Estimates, from a fitted model

For each compound: ML-estimated mean atomic volume [Å³]; ML-estimated bulk modulus [GPa]; ML-estimated Debye characteristic temperature [K]
Ho0.1Dy0.9Bi is 30.6 61 188
Nb2Fe is 15.57 201 394
Pb0.9Y0.1 is 29.4 43.8 107
Cl14FeNSb2 is 28.1 10.7 148
Y2CI2 is 27.5 35.3 210
GeI4O12 is 14.91 39.6 257
Na4Dy3Sc2O12 is 13.46 99 425
Ba2Ir2O7 is 14.19 113 301